Output of a DFT surrogate for real and hypothetical materials.

Q: What does ML-r2SCAN+rVV10 give for Sr3Ba3SnS8 (R-3m)?
A: The C33 is 76 GPa.

Q: What does ML-r2SCAN give for Sc4PdAu3 (Pmma)?
A: The C33 is 161 GPa.

Q: What does ML-r2SCAN give for TiCu5Ga2 (P4/mmm)?
A: The C33 is 168 GPa.

Q: What does ML-r2SCAN give for Sr5Zn4Ag6Pt5 (Cmcm)?
A: The C33 is 107 GPa.

Task: estimate the ML-r2SCAN+U result for Ca2TaWO6 (R3).
Answer: C33 232 GPa

Task: estimate the ML-r2SCAN result for Co6Zn5Si (Cmcm).
Answer: C33 255 GPa

Q: What does ML-r2SCAN give for Sr3YB24 (Pm)?
A: The C33 is 427 GPa.

Q: What does ML-r2SCAN+rVV10 give for S6H15BrN3NaO3 (P31c)?
A: The C33 is 27 GPa.

Q: What does ML-r2SCAN give for NiPt4Pd3 (I4/mmm)?
A: The C33 is 284 GPa.

Q: What does ML-r2SCAN give for Ti3Co2Al3 (P-62m)?
A: The C33 is 215 GPa.

Task: estimate the ML-r2SCAN result for Gd10Si8O3 (P6/mmm).
Answer: C33 177 GPa

Q: What does ML-r2SCAN give for CaNiTiZn (R3m)?
A: The C33 is 95 GPa.

Q: What does ML-r2SCAN give for LiV4Cu7Pb2Br4O18 (R3c)?
A: The C33 is 111 GPa.

Task: estimate the ML-r2SCAN result for Ca3AuZn8 (R-3m).
Answer: C33 114 GPa

Q: What does ML-r2SCAN+U give for TaWO4 (Cmmm)?
A: The C33 is 415 GPa.

Q: What does ML-r2SCAN give for Hf3Ti3MnSb2 (P-62m)?
A: The C33 is 158 GPa.